## triclinic BaAu2GeSe3S in P1, No. 1, at 300 K
ML-r2SCAN+rVV10 results
isotopically pure lattice thermal conductivity: 0.89 W/(m K)

## BaSr2Hf4CuO12 in P-1
ML-DFT-r2SCAN results
mean lattice thermal conductivity with one isotope of each element at 300 K by the Boltzmann equation in r2SCAN: 3.16 W/(m K)

## monoclinic Na3ScRh2O6 in C2/m, No. 12, at 300 K
ML-DFT-r2SCAN results
isotopically pure lattice thermal conductivity: 12.7 W/(m K)

## trigonal InSiSe3 in P-31m, No. 162, at 300 K
ML-r2SCAN+rVV10 results
isotopically pure lattice thermal conductivity: 3.6 W/(m K)

## triclinic FeTi4(VO4)6 in P-1, No. 2, at 300 K
ML-r2SCAN+U results
isotopically pure lattice thermal conductivity: 2.32 W/(m K)

## Ba2Ta2Ga2AuClO11 in C2/c, at 300 K
ML-DFT-r2SCAN results
isotopically pure lattice thermal conductivity: 2.05 W/(m K)

## LiSc4AlS8 in C2, at 300 K
ML-DFT-r2SCAN results
isotopically pure lattice thermal conductivity: 4.1 W/(m K)

## SrW2O6 in C2/m
ML-DFT-r2SCAN results
mean lattice thermal conductivity with one isotope of each element at 300 K by the Boltzmann equation in r2SCAN: 5.2 W/(m K)

## monoclinic TlCeP2Se6 in P21/c, No. 14, temperature: 300
ML-r2SCAN+rVV10 results
mean lattice thermal conductivity with one isotope of each element at 300 K by the Boltzmann equation in r2SCAN: 0.53 W/(m K)

## CaCd3Se4 in P3m1, temperature: 300
ML-DFT-r2SCAN results
mean lattice thermal conductivity with one isotope of each element at 300 K by the Boltzmann equation in r2SCAN: 2.79 W/(m K)

## hexagonal La3ZnCrO7 in P63, No. 173, at 300 K
ML-DFT-r2SCAN results
isotopically pure lattice thermal conductivity: 2.60 W/(m K)

## monoclinic CaVSiO4F in C2/c, No. 15, at 300 K
ML-r2SCAN+U results
isotopically pure lattice thermal conductivity: 4.3 W/(m K)

## monoclinic SmAl3O6 in Cm, No. 8, at 300 K
ML-DFT-r2SCAN results
isotopically pure lattice thermal conductivity: 5.5 W/(m K)

## tetragonal CaMgBr4 in P42/m, No. 84, temperature: 300
ML-DFT-r2SCAN results
mean lattice thermal conductivity with one isotope of each element at 300 K by the Boltzmann equation in r2SCAN: 0.59 W/(m K)

## GeSi3C4 in Pmn21, at 300 K
ML-DFT-r2SCAN results
isotopically pure lattice thermal conductivity: 215 W/(m K)

## Dy2Ru2O7 in Fd-3m, at 300 K
ML-DFT-r2SCAN results
isotopically pure lattice thermal conductivity: 4.7 W/(m K)